Output of a DFT surrogate for real and hypothetical materials (not simulated directly).

We ran ML-DFT-r2SCAN on ErAgSn (P63mc) and found that its imaginary part of the interband dielectric function at 3 eV is 13.6.

We ran ML-r2SCAN+rVV10 on Cu2MgS4Sb (I-42m) and found that its imaginary part of the interband dielectric function at 3 eV is 5.62.

When Sr3Mg2Al4Ni6P3 (P4/mmm) is calculated with ML-DFT-r2SCAN, the imaginary part of the interband dielectric function at 3 eV is 8.3.

When Nb2NiP (P21/m) is calculated with ML-DFT-r2SCAN, the imaginary part of the interband dielectric function at 3 eV is 18.7.

When Ti2NiBe (Pmmn) is calculated with ML-DFT-r2SCAN, the imaginary part of the interband dielectric function at 3 eV is 18.6.

We ran ML-DFT-r2SCAN on AuNbPd2 (Pmmn) and found that its imaginary part of the interband dielectric function at 3 eV is 23.4.

We ran ML-r2SCAN+rVV10 on GeNSiSr2 (P2_1/m) and found that its imaginary part of the interband dielectric function at 3 eV is 8.1.

When CuNiSnSr3 (P6_3/mmc) is calculated with ML-DFT-r2SCAN, the imaginary part of the interband dielectric function at 3 eV is 7.32.

We ran ML-DFT-r2SCAN on NbPdTa2 (Ama2) and found that its imaginary part of the interband dielectric function at 3 eV is 17.0.

When C2NbZr2 (C2/c) is calculated with ML-DFT-r2SCAN, the imaginary part of the interband dielectric function at 3 eV is 11.9.

When Ca2Co3Ga4Si (P-4m2) is calculated with ML-DFT-r2SCAN, the imaginary part of the interband dielectric function at 3 eV is 10.2.

When Co6SnZr (Amm2) is calculated with ML-DFT-r2SCAN, the imaginary part of the interband dielectric function at 3 eV is 16.5.

When Al3Ir2La2 (C2/m) is calculated with ML-DFT-r2SCAN, the imaginary part of the interband dielectric function at 3 eV is 12.4.

We ran ML-DFT-r2SCAN on CaP5Pt (P4/mmm) and found that its imaginary part of the interband dielectric function at 3 eV is 11.0.

We ran ML-DFT-r2SCAN on AlCuGaMg (Pmmm) and found that its imaginary part of the interband dielectric function at 3 eV is 12.7.

We ran ML-DFT-r2SCAN on Zr3TiAs4 (Pm-3m) and found that its imaginary part of the interband dielectric function at 3 eV is 11.7.

When ScCu2Ba (I4/mmm) is calculated with ML-DFT-r2SCAN, the imaginary part of the interband dielectric function at 3 eV is 8.3.

When AuCuHfZn (F-43m) is calculated with ML-DFT-r2SCAN, the imaginary part of the interband dielectric function at 3 eV is 10.5.

When Al9Cu2Ga4La10Sn (I-4) is calculated with ML-DFT-r2SCAN, the imaginary part of the interband dielectric function at 3 eV is 13.1.

We ran ML-r2SCAN+rVV10 on GeIn (P6_3mc) and found that its imaginary part of the interband dielectric function at 3 eV is 17.2.

We ran ML-DFT-r2SCAN on HoInRh (P-62m) and found that its imaginary part of the interband dielectric function at 3 eV is 14.6.

We ran ML-DFT-r2SCAN on Sn3SrZn3 (R-3m) and found that its imaginary part of the interband dielectric function at 3 eV is 17.7.

When NiZn3Zr2 (P6_3/mmc) is calculated with ML-DFT-r2SCAN, the imaginary part of the interband dielectric function at 3 eV is 11.5.

We ran ML-DFT-r2SCAN on Co2Gd3Ge4 (C2/m) and found that its imaginary part of the interband dielectric function at 3 eV is 13.4.

When IrP2Y6 (P-62m) is calculated with ML-DFT-r2SCAN, the imaginary part of the interband dielectric function at 3 eV is 9.4.

We ran ML-DFT-r2SCAN on Ir3Ni (P4/mmm) and found that its imaginary part of the interband dielectric function at 3 eV is 18.0.

When AgIn2Pt (P-3m1) is calculated with ML-DFT-r2SCAN, the imaginary part of the interband dielectric function at 3 eV is 9.0.

We ran ML-DFT-r2SCAN on Cu2TeS (I-42d) and found that its imaginary part of the interband dielectric function at 3 eV is 1.45.

We ran ML-DFT-r2SCAN on BaCr2SiSn8 (R3m) and found that its imaginary part of the interband dielectric function at 3 eV is 18.3.

When Co2Rh3Pt3 (Immm) is calculated with ML-DFT-r2SCAN, the imaginary part of the interband dielectric function at 3 eV is 15.0.

We ran ML-DFT-r2SCAN on Zr3Ir2PdAl3 (P-62m) and found that its imaginary part of the interband dielectric function at 3 eV is 15.5.

When Ag3CuSr2 (Fmmm) is calculated with ML-DFT-r2SCAN, the imaginary part of the interband dielectric function at 3 eV is 4.71.